A fitted model's guesses for real and hypothetical materials (not calculations)

amorphous Fe88B7C5
functional: ML-r²SCAN
remark: a learned potential made the glass; the modulus is about 15% above a fully relaxed glass's
tensile modulus: 156 GPa

amorphous In51Al18Ge17Sn14 oxide
functional: ML-r2SCAN+rVV10
remark: a learned potential made the glass
tensile modulus: 110 GPa

a-Ta0.22N0.78 (2.488 g/cc)
functional: ML-r2SCAN+rVV10
remark: a learned potential made the glass
tensile modulus: 166 GPa

amorphous silicon strontium aluminum oxynitride (Sr/(Si+Sr+Al) = 0.27, Al/(Si+Sr+Al) = 0.1, N/(N+O) = 0.36)
functional: ML-r2SCAN+rVV10
remark: a learned potential made the glass
tensile modulus: 99 GPa

a-Ge0.17Si0.25Te0.14S0.44
functional: ML-r2SCAN+rVV10
remark: a learned potential made the glass
tensile modulus: 18 GPa

a-Hf0.72Si0.2Nb0.08O2.04
functional: ML-r2SCAN+rVV10
remark: a learned potential made the glass
tensile modulus: 121 GPa

a-Nb0.94La0.06O2.44
functional: ML-r2SCAN+rVV10
remark: a learned potential made the glass
tensile modulus: 65 GPa

a-Hf0.74Zr0.14Al0.07Ti0.05O1.965
functional: ML-r2SCAN+rVV10
remark: a learned potential made the glass
tensile modulus: 148 GPa

a-B0.72Hf0.2P0.08O1.68
functional: ML-r2SCAN+rVV10
remark: a learned potential made the glass
tensile modulus: 51 GPa

a-Ba0.72Ge0.17La0.11O1.225
functional: ML-r2SCAN+rVV10
remark: a learned potential made the glass
tensile modulus: 44 GPa

amorphous Sc81Nb19 oxide
functional: ML-r2SCAN+rVV10
remark: a learned potential made the glass
tensile modulus: 130 GPa

amorphous aluminum hafnium silicon oxynitride (Hf/(Al+Hf+Si) = 0.3, Si/(Al+Hf+Si) = 0.1, N/(N+O) = 0.5)
functional: ML-r2SCAN+rVV10
remark: a learned potential made the glass
tensile modulus: 177 GPa

amorphous niobium hafnium oxynitride (Hf/(Nb+Hf) = 0.44, N/(N+O) = 0.5)
functional: ML-r2SCAN+rVV10
remark: a learned potential made the glass
tensile modulus: 146 GPa

Ni0.4W0.22Zr0.13P0.25 metallic glass
functional: ML-r²SCAN
remark: a learned potential made the glass; the modulus is about 15% above a fully relaxed glass's
tensile modulus: 163 GPa

a-Nb0.13Se0.38S0.49
functional: ML-r2SCAN+rVV10
remark: a learned potential made the glass
tensile modulus: 15 GPa

a-Si0.69B0.25Ge0.06O1.875
functional: ML-r2SCAN+rVV10
remark: a learned potential made the glass
tensile modulus: 51 GPa

amorphous In2O3-Ta2O5 (molar ratio 85:15)
functional: ML-r2SCAN+rVV10
remark: a learned potential made the glass
tensile modulus: 105 GPa

a-Ta0.37B0.12N0.38H0.13 (2.541 g/cc)
functional: ML-r2SCAN+rVV10
remark: a learned potential made the glass
tensile modulus: 261 GPa

a-W0.43Ge0.37Si0.2O2.43
functional: ML-r2SCAN+rVV10
remark: a learned potential made the glass
tensile modulus: 40 GPa

a-Ge0.19Te0.13Se0.26S0.42
functional: ML-r2SCAN+rVV10
remark: a learned potential made the glass
tensile modulus: 14 GPa

a-Si-C-H-N (30 at.% C, 28 at.% H and 8 at.% N, balance Si, 2.372 g/cc)
functional: ML-r2SCAN+rVV10
remark: a learned potential made the glass
tensile modulus: 178 GPa

a-Ge0.18Sb0.33S0.49
functional: ML-r2SCAN+rVV10
remark: a learned potential made the glass
tensile modulus: 24 GPa

amorphous P26Si74
functional: ML-r2SCAN+rVV10
remark: a learned potential made the glass
tensile modulus: 82 GPa

a-Ba0.73Nb0.16Ca0.11O1.24
functional: ML-r2SCAN+rVV10
remark: a learned potential made the glass
tensile modulus: 43 GPa

a-Si0.52B0.35P0.13O1.89
functional: ML-r2SCAN+rVV10
remark: a learned potential made the glass
tensile modulus: 47 GPa

amorphous Al39Ba21Se13Te27
functional: ML-r2SCAN+rVV10
remark: a learned potential made the glass
tensile modulus: 37 GPa

a-Ti0.38Zr0.34Pb0.28O1.72
functional: ML-r2SCAN+rVV10
remark: a learned potential made the glass
tensile modulus: 80 GPa

amorphous Ga34Te60Se6
functional: ML-r2SCAN+rVV10
remark: a learned potential made the glass
tensile modulus: 26 GPa

a-Al0.66Mg0.27Ti0.07O1.4
functional: ML-r2SCAN+rVV10
remark: a learned potential made the glass
tensile modulus: 139 GPa

amorphous Sr67P14La12Ca7 oxide
functional: ML-r2SCAN+rVV10
remark: a learned potential made the glass
tensile modulus: 57 GPa

amorphous Ga43Hf24Cu33
functional: ML-r²SCAN
remark: a learned potential made the glass; the modulus is about 15% above a fully relaxed glass's
tensile modulus: 103 GPa

amorphous Si67B24Fe9 oxynitride with 50% N
functional: ML-r2SCAN+rVV10
remark: a learned potential made the glass
tensile modulus: 134 GPa